Estimates, from a fitted model

For each compound: ML-estimated band-gap energy [electronvolts]; ML-estimated thermal conductivity λ [W/(cm K)]
Zn2SnGe0.85Si0.15P4 is 1.85 0.090
Zn9P6PdS25 is 2.48 0.0208
PAl0.5Ge0.5 is 1.39 0.139
Rb4Te21I is 0.78 0.0051
Cu0.68Ag0.3In0.96Ga0.04Te2 is 0.94 0.0164
V0.05Ru0.95O2 is 0.59 0.207
Cu2SnO4 is 1.96 0.058
Gd0.8Fe0.2AlO3 is 3.75 0.0426
Mn3V2S8 is 1.02 0.0206
Ge0.85Si0.15SSe is 2.53 0.0171
Na0.75Cs0.25FeAs is 0.41 0.0385
BiI0.31Br0.69O is 1.97 0.0087
Ta0.57Hf0.43N0.5O1.5 is 2.09 0.0341
Na2C3S4O5 (P21/c) is 3.31 0.0189
Be0.17Ba0.83O is 4.17 0.0123
Pr2TmZn2Ag2As5 is 0.54 0.0131
CoSrSe2O6 (Pnma) is 3.47 0.0164
Cs2Sb3.99Ru0.01O11 is 2.92 0.0341
InSb0.03As0.97 is 0.37 0.132
RbLaCd7P6 is 1.06 0.0181
Ba3GaSe4Br is 2.89 0.0071
Li3BO2.4Se0.6 is 4.90 0.0266
Rb2TiCu2S3.4Fe0.6 is 1.45 0.0141
Sm2FeCrO6 is 1.91 0.0372